Formula  Method  Remark  Unrelaxed work of separation [J/m²]
crystalline Ta3ScC4/HfO2 interface  ML-DFT-r2SCAN  a learned potential made the glass  2.02
crystalline AlNb on amorphous SiO2  ML-DFT-r2SCAN  a learned potential made the glass  1.49